ML estimates.

When sodium tetratitanate (P-3c1) is calculated with ML-r²SCAN, the mean κ_lat at room temperature with no phonon–isotope scattering (r2SCAN phonon BTE) is 4 W m⁻¹ K⁻¹.
When Bi1 In1 O6 Zn2 (R3) (300 K) is calculated with ML-r²SCAN, the lattice thermal conductivity κ_pure of isotopically pure material is 4 W m⁻¹ K⁻¹.
When O10 Pd1 Sr4 Ti2 (Cmce) (300 K) is calculated with ML-r²SCAN, the lattice thermal conductivity κ_pure of isotopically pure material is 1.7 W m⁻¹ K⁻¹.
We ran ML-r²SCAN on Ag1 Au2 Cu1 P2 Te8 Zn2 (P-4) (temperature: 300) and found that its mean κ_lat at room temperature with no phonon–isotope scattering (r2SCAN phonon BTE) is 0.4 W m⁻¹ K⁻¹.
We ran ML-r²SCAN on Au1 Ga1 S3 Zn1 (P1) and found that its mean κ_lat at room temperature with no phonon–isotope scattering (r2SCAN phonon BTE) is 1.2 W m⁻¹ K⁻¹.
We ran ML-r²SCAN on ordered BeAs0.5P1.5 (Imm2) (temperature: 300) and found that its mean κ_lat at room temperature with no phonon–isotope scattering (r2SCAN phonon BTE) is 96 W m⁻¹ K⁻¹.
When Al1 O4 Tl1 (P2/c) (300 K) is calculated with ML-r²SCAN, the lattice thermal conductivity κ_pure of isotopically pure material is 10 W m⁻¹ K⁻¹.
When Ca2TiSe4 (C2/m) is calculated with ML-r²SCAN+rVV10, the mean κ_lat at room temperature with no phonon–isotope scattering (r2SCAN phonon BTE) is 1.8 W m⁻¹ K⁻¹.
We ran ML-r²SCAN on ruthenium disulfide (Pa-3) (temperature: 300) and found that its mean κ_lat at room temperature with no phonon–isotope scattering (r2SCAN phonon BTE) is 35 W m⁻¹ K⁻¹.
We ran ML-r²SCAN on In1 K1 Se2 (R-3m) (300 K) and found that its lattice thermal conductivity κ_pure of isotopically pure material is 2.1 W m⁻¹ K⁻¹.
We ran ML-r²SCAN on Ga2 N3 Sc1 (Cmc2_1) (temperature: 300) and found that its mean κ_lat at room temperature with no phonon–isotope scattering (r2SCAN phonon BTE) is 50 W m⁻¹ K⁻¹.
We ran ML-r²SCAN+rVV10 on C15H20N2O (Cc) and found that its mean κ_lat at room temperature with no phonon–isotope scattering (r2SCAN phonon BTE) is 1.4 W m⁻¹ K⁻¹.
We ran ML-r²SCAN on barium platinate (P6_3mc) (300 K) and found that its lattice thermal conductivity κ_pure of isotopically pure material is 12 W m⁻¹ K⁻¹.
We ran ML-r²SCAN+rVV10 on Cs2TeO3 (P21/c) and found that its mean κ_lat at room temperature with no phonon–isotope scattering (r2SCAN phonon BTE) is 0.6 W m⁻¹ K⁻¹.
When Cs1 Cu1 S1 (Cmcm) (300 K) is calculated with ML-r²SCAN+rVV10, the lattice thermal conductivity κ_pure of isotopically pure material is 1.3 W m⁻¹ K⁻¹.
We ran ML-r²SCAN on cadmium selenide (F-43m) and found that its mean κ_lat at room temperature with no phonon–isotope scattering (r2SCAN phonon BTE) is 8 W m⁻¹ K⁻¹.